About these data: all values are estimated by a machine-learned model of the named method and are neither calculated nor measured. Some random noise has been added.

The short answer is that the surrogate DFT-r2SCAN segregation energy per dopant atom for one platinum atom in an interstitial position at the amorphous Nb₂O₅/Si(001) interface (remark: an idealized interface; a learned potential made the glass) is about -1.9 eV.
If you need the interfacial dopant segregation energy for bismuth on a host lattice site at the interface of Pd (fcc) on Si(111) (remark: an idealized interface), surrogate DFT-r2SCAN gives -1.60 eV.
For the segregation energy (minimum dopant energy over interface sites minus its energy within the semiconductor) of substitutional zinc at an interface site in the Ta₂AlC/Si(001) stack (remark: an idealized interface), surrogate DFT-r2SCAN yields -2.18 eV.
The surrogate DFT-r2SCAN number for the energy of segregation (dopant at the optimal interface site minus dopant in the semiconductor) of an interface between Be₅Au and Si(001) containing the indium-on-Si substitution (remark: an idealized interface) is -2.0 eV.
For interstitial chromium at the interface of ScGa₃ (relaxed from COD 1523115) on Si(110) (remark: an idealized interface), the surrogate DFT-r2SCAN segregation energy per atom (most stable interface position minus a position inside the semiconductor) is about -1.9 eV.
Within surrogate DFT-r2SCAN, the dopant segregation energy (best interface site relative to the semiconductor interior, negative if the interface is preferred) for one boron atom in an interstitial position placed at the Nb₃Ga₂-on-Si(110) interface (remark: an idealized interface) comes to about -3.11 eV.
According to surrogate DFT-r2SCAN, the bulk-to-interface segregation energy for an interface between PdSn₄ (relaxed from COD 1536196) and Si(110) containing a single iron interstitial (remark: an idealized interface) equals -1.4 eV.
Modelling the Y₃Si₅ (AlB2 type with ordered vacancies)/Ge(110) heterointerface hosting a single tungsten interstitial (remark: an idealized interface) with surrogate DFT-r2SCAN, one finds that the segregation energy (dopant energy at the best interface site minus that inside the semiconductor) is about -3.0 eV.
